Estimates, from a fitted model

# ML-estimated volume per atom [Å³]; ML-estimated Young's modulus E [gigapascals]; ML-estimated bulk modulus [gigapascals]; ML-estimated melting point [kelvin]
Nd₃Si₂Se₈I, 26.4 57 45 1395
InBr₃O₉, 15.40 38 25 603
BaTb₂S₄, 25.5 80 65 1982
SrLu₂S₄ (Pnma, #62), 23.4 90 71 1997
YbScCoGdO6, 11.72 200 170 2161
Ba7.5Ca0.5Sb4H2O, 33.3 47 32 1381
YbInFe4, 15.61 130 110 1434
ScS₃Fe, 19.20 80 62 1419
P6Pb4S13, 23.0 36 28 839
EuSi₂Pt₂, 17.69 130 140 1846
NdAgP2O7, 13.19 90 79 1278
Eu₂H₅O₅, 10.15 78 58 947
Ag₆Pd₃XeF₂₀, 14.84 34 38 687
Pr₃Ga₄Cu₄, 19.54 90 79 1242
RbNaFeSi4O10, 14.17 71 60 1319
Tl₂TeAsO₁₁, 16.12 46 42 753
TiFeC₄O₄F₃ (Cmce, #64), 15.27 32 20 688
HfHg₃S₂Cl₆, 26.4 24 21 717
CrH₈C₄N₂O₆, 10.22 26 18 557
DyGe₅H₄O₈, 13.62 51 34 818
Zn₄P₆N₁₂Se, 12.03 210 160 1601
YSnPd, 21.6 120 100 1752
Rb₃Ag₃As₂, 30.0 25 22 874
Sc₃CoH₇O₄C₄Br, 12.37 47 36 894